At the ML-r²SCAN+rVV10 with HSE06 band edges level, I4/mmm Na4OI2(001) on I-42m Cu2CdSiTe4(001) shows a valence band offset ΔEv (positive if lower in Cu2CdSiTe4) of -1.18 eV.

At the ML-HSE06+SOC level, GaAs/In0.25Al0.75P on AlAs(001) (remark: this method failed a lab check) shows a valence band offset ΔEv (positive if lower in In0.25Al0.75P) of 0.82 eV.